Estimated by a model fitted to DFT

HfZrO4 [Pc], Cu_Zr-V_Zr complex, an ordered alloy by surrogate HSE06 (remark: shallow levels aren't counted) → -5/-6 level relative to the VBM 2.55 eV
monoclinic HfO2, Li on the Hf sublattice immediately neighbouring Y on the Hf sublattice by ML-estimated HSE06 → E_B (neutral) 1.2 eV
monoclinic ZrO2 [P21/c], single Sr atom replacing Zr in the first coordination shell of the Te_O substitutional defect by ML-HSE06 → neutral complex dissociation energy 2.92 eV
c-Si, Ag on the Si sublattice as a nearest neighbour of the B-on-Si substitution by ML-estimated HSE06 (remark: shallow levels aren't counted) → (0/-1) level measured from the valence band maximum 0.54 eV